Sc<sub>4</sub>MoC<sub>4</sub> (space group I4/m, no. 87) by ML-PBEsol => formation energy per atom -0.49 eV atom⁻¹
RbYSiS<sub>4</sub> (space group P2<sub>1</sub>, no. 4) by ML-r2SCAN => formation energy per atom -1.65 eV atom⁻¹
Cu2Hg2O5 (space group Pna21) by ML-r2SCAN+rVV10 => formation energy per atom -0.49 eV atom⁻¹
(CF<sub>4</sub>)(NOF<sub>3</sub>) (space group P321, no. 150) by ML-r2SCAN+rVV10 => formation energy per atom -1.26 eV atom⁻¹
MgZr<sub>3</sub>Ti<sub>3</sub>Fe (space group P-1, no. 2) by ML-r2SCAN => formation energy per atom 0.04 eV atom⁻¹
C4H12O3Si (space group P21/c) by ML-r2SCAN+rVV10 => formation energy per atom -0.60 eV atom⁻¹
Rb<sub>2</sub>ReBr<sub>4</sub>F<sub>2</sub> (space group P-1, no. 2) by ML-r2SCAN+U+rVV10 => formation energy per atom -1.70 eV atom⁻¹
Na<sub>2</sub>TiSe<sub>3</sub> (space group C2/m, no. 12) by ML-r2SCAN => formation energy per atom -1.36 eV atom⁻¹
Ba<sub>2</sub>ScAg<sub>4</sub>RhF<sub>16</sub> (space group C2/c, no. 15) by ML-r2SCAN => formation energy per atom -2.57 eV atom⁻¹
CaAl3Cr2Ga2 (space group C2) by ML-r2SCAN => formation energy per atom -0.21 eV atom⁻¹
Mg<sub>3</sub>ZnO<sub>4</sub> (space group Pmmm, no. 47) by ML-HSE06 => formation energy per atom -2.48 eV atom⁻¹
KZnInCl<sub>4</sub> (space group P2<sub>1</sub>/m, no. 11) by ML-r2SCAN+rVV10 => formation energy per atom -1.57 eV atom⁻¹
Mn<sub>2</sub>In<sub>9</sub>Si<sub>3</sub>Ni<sub>10</sub> (space group R3m, no. 160) by ML-r2SCAN => formation energy per atom -0.23 eV atom⁻¹
V<sub>5</sub>W<sub>2</sub>Zr<sub>4</sub> (space group C2/m, no. 12) by ML-r2SCAN => formation energy per atom 0.04 eV atom⁻¹
YNiAs (space group P63/mmc) by ML-r2SCAN => formation energy per atom -1.17 eV atom⁻¹
DySc<sub>11</sub>Al<sub>12</sub>N<sub>24</sub> (space group Pm, no. 6) by ML-HSE06 => formation energy per atom -1.60 eV atom⁻¹
MgZn<sub>4</sub>S<sub>5</sub> (space group Imm2, no. 44) by ML-r2SCAN => formation energy per atom -1.11 eV atom⁻¹
BiAu<sub>24</sub>P<sub>7</sub>SeO<sub>31</sub> (space group Cm, no. 8) by ML-r2SCANh => formation energy per atom -0.87 eV atom⁻¹
Ba<sub>2</sub>Sc<sub>4</sub>Al<sub>8</sub>CuNi (space group P4mm, no. 99) by ML-r2SCAN => formation energy per atom -0.38 eV atom⁻¹
CaTa3Zr2N6 (space group C2/m) by ML-r2SCAN => formation energy per atom -1.50 eV atom⁻¹
Y<sub>2</sub>Re<sub>3</sub>SiGe<sub>9</sub> (space group R3m, no. 160) by ML-r2SCAN => formation energy per atom -0.24 eV atom⁻¹
Ca<sub>2</sub>PdZn<sub>2</sub> (space group C2/c, no. 15) by ML-revTPSS => formation energy per atom -0.44 eV atom⁻¹
NbCuP<sub>2</sub> (space group Pnma, no. 62) by ML-r2SCAN => formation energy per atom -0.59 eV atom⁻¹
Pb<sub>3</sub>MgS<sub>4</sub> (space group Pm, no. 6) by ML-r2SCAN => formation energy per atom -0.85 eV atom⁻¹
LiFe4N5 (space group C2/m) by ML-r2SCAN => formation energy per atom -0.10 eV atom⁻¹
AlAm<sub>3</sub>O<sub>6</sub> (space group Cmc2<sub>1</sub>, no. 36) by ML-r2SCAN => formation energy per atom -3.26 eV atom⁻¹
K2Pt3TiI6Br6 (space group P4/n) by ML-r2SCAN => formation energy per atom -0.88 eV atom⁻¹
Nb4InBi (space group I4mm) by ML-r2SCAN+rVV10 => formation energy per atom -0.03 eV atom⁻¹
In2CoWO4 (space group P-3m1) by ML-r2SCAN+U => formation energy per atom -1.37 eV atom⁻¹
Cs2OsS2Br4 (space group C2/c) by ML-r2SCAN+rVV10 => formation energy per atom -1.04 eV atom⁻¹
Ta3In7Ni12Ir6C5 (space group I4/mmm) by ML-r2SCAN => formation energy per atom -0.18 eV atom⁻¹
AgRuAs (space group P-6m2, no. 187) by ML-r2SCAN+rVV10 => formation energy per atom 0.00 eV atom⁻¹